Machine-learning estimates, not calculations

| formula | symmetry | system | method | remark | result |
|---|---|---|---|---|---|
| wurtzite ZnO | P63mc | Li_Zn-Se_O complex | estimated HSE06 | - | energy lowering upon pairing, Li_Zn(-1) + Se_O(0) → Li_Zn–Se_O(-1) 0.12 eV |
| hexagonal La2O3 | P-3m1 | single N interstitial directly beside the Si_La substitutional defect | ML-HSE06 | shallow levels aren't counted | position of the 0/-2 level above the VBM 4.64 eV |